Approximate values from a learned model for possibly hypothetical materials:

1. Sr₂GdAgF₈(301) surface (I4/mmm, tetragonal): ML-r²SCAN ionization potential 6.0 eV
2. Fe2NdCu3O6 (P4/mmm): ML-r²SCAN+U (remark: 4f levels left out) predicted E_gap 1.4 eV
3. Cu₂YGaTe₄ (I-4, tetragonal): ML-HSE predicted E_gap 1.5 eV
4. Au₇As (Fm-3m, cubic): ML-r²SCAN+rVV10 free-carrier plasma frequency 5.4 eV
5. Rb5Na3Mo4O16 (P1), interstitial O: ML-r²SCAN with HSE06 band edges (remark: further charges may be stable) (0/−1) thermodynamic transition level above the valence band edge 3.4 eV
6. EuZn₂Ni₅As₃ (P4/nmm, tetragonal): ML-r²SCAN electron-phonon resistivity at 300 K 42 μΩ-cm
7. Sr₃Mo₂O₇(100) surface (Cmc2₁, orthorhombic): ML-r²SCAN ionization potential 1.9 eV
8. AuInHfO₅ (P2₁2₁2₁, orthorhombic): ML-r²SCAN (remark: without LO-TO splitting) maximum zone-center phonon frequency (no LO-TO splitting) 755 1/cm